ML-r2SCAN with HSE06 band edges predicts that a silicon interstitial in monoclinic BeZnSi2N4 (P2/m, No. 10) (remark: further charges may be stable) has an acceptor ionization energy (0/-1) of 3.39 eV.